Values estimated by a neural network

P6/mmm YCo5(10-10) on Pnma Sb2S3(100) / ML-r²SCAN+rVV10 (remark: this method failed a lab check) / work of separation 2.51 J/m²
monoclinic PbBa₂F₈ (#8) / ML-DFT-r2SCAN / conduction-band effective mass 1.18 m₀
rhombohedral Cu₃LuO₃ (#148) / ML-DFT-r2SCAN / predicted VBM–CBM gap 0.86 eV
interface of β-Y₂O₃ with β-Al₁.₂₅In₀.₅Ga₀.₂₅O₃, (2̄01) orientation, at the in-plane lattice constant of β-Al₀.₅Ga₁.₅O₃ / an ML model of a dielectric-dependent hybrid+SOC (remark: this method failed a lab check) / ΔEv (β-Y₂O₃ relative to β-Al₁.₂₅In₀.₅Ga₀.₂₅O₃) 0.03 eV
amorphous Al₂O₃ covered by crystalline TaVN₂, with 4.5 O/nm² at the interface / ML-DFT-r2SCAN (remark: a learned potential made the glass; this method failed a lab check) / effective work function 5.10 eV
monoclinic PbCoSe₂O₈ (#12), (3 1 1) slab, from the bulk band edges / ML-DFT-HSE06 / ionization potential (IP) 8.40 eV
monolayer MoSSe (Se side down) on VS2 / ML-r²SCAN+rVV10 with HSE06 band edges (remark: this method failed a lab check) / Ec − EF at the interface 1.66 eV
hexagonal TiZrLi₉O₅ (#174), (0001) slab / ML-DFT-r2SCAN / E_vac − EF 2.79 eV
interface of β-AlGaO₃ with β-(AlₓGa₁₋ₓ)₂O₃ (x = 0.375), (001) orientation, at the in-plane lattice constant of β-Al₀.₅Ga₁.₅O₃ / an ML model of a dielectric-dependent hybrid+SOC (remark: this method failed a lab check) / ΔEv (β-AlGaO₃ relative to β-Al₀.₇₅Ga₁.₂₅O₃) -0.05 eV
triclinic Cd₂BaGeSe₃S (#1) / ML-r²SCAN+rVV10 / enthalpy of formation -0.99 eV atom⁻¹
MoCoN2 (P21/m), (001) surface / ML-DFT-r2SCAN / surface energy σ 1.64 J/m²
BaSc2ZnO5 (Pnma), (101) surface / an ML model of the study of adsorption in HSE06+D4 (starting from r²SCAN's structures) / nitrogen adsorption energy E_ads at the HSE06-D4 level 1.80 eV
rocksaline WMgN₂ / ML-DFT-r2SCAN / εs 14.8
Au2HfO5 (Pmn21) / ML-DD-r²SCANH with spin-orbit coupling / predicted VBM–CBM gap 2.97 eV
V3Ga2Ca4 (C2/m) / ML-DFT-r2SCAN / enthalpy of formation -0.13 eV atom⁻¹
tetragonal InZn₂AgTe₄ (#121), lithium on the zinc site (LiZn) / ML-DFT-HSE06 (remark: further charges may be stable) / (0/-) charge transition level above the VBM 0.04 eV